PtGe (platinum monogermanide) [Pnma] was studied in ML-r²SCAN, where its estimated band gap equals 0.00 eV.

Ce3Mn2Co7(10-14) [R-3m] was studied in ML-r²SCAN, where its work function equals 3.13 eV.